* LuSiSe3 [R-3, rhombohedral]: ML-HSE06+D3 predicted bandgap 2.4 eV
* amorphous Ge58S42: ML-r²SCAN with HSE06's shift (remark: a learned potential made the glass; this method failed a lab check) predicted Tauc gap 0.6 eV
* HfNiCo2Ga2 [P-6m2, hexagonal]: ML-DFT-r2SCAN formation energy per atom -0.3 eV per atom
* ZnCd4Ga6Se14 [P-1, triclinic]: ML-DFT-r2SCAN electronic part of the relative permittivity at the r²SCAN level 6.5
* ZnF2(110) covered by Pb(001): ML-r²SCAN+rVV10 (remark: this method failed a lab check) interfacial work of separation 0.4 J/m²
* C36H34MnGe2O6 [P-1, triclinic]: ML-r²SCAN+rVV10 bulk elastic modulus 14 GPa
* (SiO2)0.736(B2O3)0.099(TeO2)0.165 glass: ML-r²SCAN with HSE06's shift (remark: a learned potential made the glass; this method failed a lab check) predicted Tauc gap 4.7 eV
* LuNb2WRu4 [P4/mmm, tetragonal], (103) surface: ML-DFT-r2SCAN surface energy per unit area 2.2 J/m²